Surrogate-model predictions

Compound	Functional	Remark	W_sep [J/m²]
Pm-3m ScPt3(100) on F-43m CdS(110)	ML-predicted r²SCAN+rVV10	this method failed a lab check: work of separation	1.79
titanium carbide (100) (Fm-3m) on a CaTi2O4(021) (Cmcm) substrate	ML-predicted r²SCAN+rVV10	-	2.9
zirconium oxysulfide (100) (P213) on a barium oxide (100) (Fm-3m) substrate	ML-predicted r²SCAN+rVV10	-	1.95
SiC2N4(110) (Pn-3m) on an yttrium platinum antimonide (110) (F-43m) substrate	ML-predicted r²SCAN+rVV10	-	0.71
Pm-3m VTc(111) on P63/mmc Cr2AlC(0001)	ML-predicted r²SCAN+rVV10	-	5
P6422 TaSi2(10-10) on Pm-3m LaPd3(110)	ML-predicted r²SCAN+rVV10	-	3.73
Pd3B(001) (Pnma) on a bismuth sulfide (100) (Pnma) substrate	ML-predicted r²SCAN+rVV10	this method failed a lab check: work of separation	1.02
lanthanum bismuthide (100) (Fm-3m) on a Ta2Se3(10-1) (P21/m) substrate	ML-predicted r²SCAN+rVV10	-	0.63
Fd-3m C(110) on R-3m BaNiF6(10-10)	ML-predicted r²SCAN+rVV10	-	0.9
R-3m As(0001) on R-3m RbLuO2(0001)	ML-predicted r²SCAN+rVV10	this method failed a lab check: work of separation	0.34
Pm-3m KTaO3(110) on P-4m2 HgCdTe2(100) [zincblende (110)]	ML-predicted r²SCAN+rVV10	-	0.47
cadmium telluride (111)B (F-43m) on a Sr3P2O8(0001) (R-3m) substrate	ML-predicted r²SCAN+rVV10	-	0.49
Pbcn V2C(110) on P63/mmc Ti(0001)	ML-predicted r²SCAN+rVV10	-	5.07
samarium(0001) (P63/mmc) on a TmAu(111) (Pm-3m) substrate	ML-predicted r²SCAN+rVV10	-	2.33
lanthanum tantalate (100) (P21/c) on an yttrium scandate (001) (Pnma) substrate	ML-predicted r²SCAN+rVV10	-	1.76
C-terminated Ti3AlC(111) (antiperovskite type)/lanthanum(111) interface	ML-predicted r²SCAN+rVV10	this method has passed no lab check, and failed one on pairs that react	3.03
Ga-terminated Ti2GaC(0001) (211 MAX type)/gallium(010) interface	ML-predicted r²SCAN+rVV10	this method has passed no lab check, and failed one on pairs that react	2.13
aluminum phosphide (110) (F-43m) on a zinc rhodium oxide (111) (Fd-3m) substrate	ML-predicted r²SCAN+rVV10	-	1.89
tungsten diphosphide (010) (Cmc21) on an iridium monosilicide (101) (Pnma) substrate	ML-predicted r²SCAN+rVV10	-	2.14
R-3m PtCoO2(0001) on R-3c CaCO3(10-11)	ML-predicted r²SCAN+rVV10	this method failed a lab check: work of separation	1.54
Y5Ge3(10-10) (P63/mcm) on a molybdenum phosphide (10-11) (P-6m2) substrate	ML-predicted r²SCAN+rVV10	-	3.4
Ru7B3(0001) (P63mc) on a TiTc(111) (Pm-3m) substrate	ML-predicted r²SCAN+rVV10	-	5.22
Bi3Se4(0001) (R-3m) on a RbNdS2(0001) (R-3m) substrate	ML-predicted r²SCAN+rVV10	this method failed a lab check: work of separation	0.25
trinickel phosphide (110) (I-4) on a potassium bromide (100) (Fm-3m) substrate	ML-predicted r²SCAN+rVV10	this method failed a lab check: work of separation	0.43